ML-DFT-r2SCAN predicts that non-crystalline (ZnO)0.389(SrO)0.311(Nb2O5)0.111(ZrO2)0.189 (remark: a learned potential made the glass) has an ε(0) of 16.9.
ML-DFT-r2SCAN gives CeNb3N(110) surface [I4/mmm] a surface formation energy of 1.80 J m⁻².